ML estimates.

ML-r²SCAN run on Th3OsIrGa2 (Imm2) finished: ΔHf = -0.69 eV per atom